Estimates for ideal, clean interfaces

NbC(001) (rock salt type)/Pt₃Sn(111) interface by ML-estimated r²SCAN+rVV10 (remark: this method has passed no lab check, and failed one on pairs that react) -> work of separation W_sep 2.22 J m-2
BaMoO₃(110)/Sr₂SnS₄(100) junction by ML-estimated r²SCAN+rVV10 (remark: this method failed a lab check: work of separation) -> work of separation W_sep 1.02 J m-2
YAg(100)/PbS(100) junction by ML-estimated r²SCAN+rVV10 (remark: this method failed a lab check: work of separation) -> work of separation W_sep 2.13 J m-2
Fm-3m TaC(100) on Pnma PbBr2(100) by ML-estimated r²SCAN+rVV10 (remark: this method failed a lab check: work of separation) -> work of separation W_sep 0.57 J m-2
CoPt(001)/Ti₃AlN(100) junction by ML-estimated r²SCAN+rVV10 -> work of separation W_sep 4.63 J m-2
Ta₂C(0001)/cubic TaN(100) junction by ML-estimated r²SCAN+rVV10 -> work of separation W_sep 3.76 J m-2
Bi₄Se₃(0001)/ScAl₃(111) junction by ML-estimated r²SCAN+rVV10 -> work of separation W_sep 0.81 J m-2
NiB(110)/Mg₂V₂O₇(001) junction by ML-estimated r²SCAN+rVV10 (remark: this method failed a lab check: work of separation) -> work of separation W_sep 1.21 J m-2
P63/mmc Pt2B(10-10) on Fddd RuAl2(001) by ML-estimated r²SCAN+rVV10 (remark: this method failed a lab check: work of separation) -> work of separation W_sep 3.79 J m-2
F-43m CdS(110) on Pm-3m BaZrO3(100) by ML-estimated r²SCAN+rVV10 -> work of separation W_sep 0.7 J m-2
Nb₃Se₄(101̄0)/V₂AlC(0001) junction by ML-estimated r²SCAN+rVV10 -> work of separation W_sep 2.35 J m-2
Pd₂₀Te₇(011̄2)/K₂HgO₂(001) junction by ML-estimated r²SCAN+rVV10 (remark: this method failed a lab check: work of separation) -> work of separation W_sep 0.55 J m-2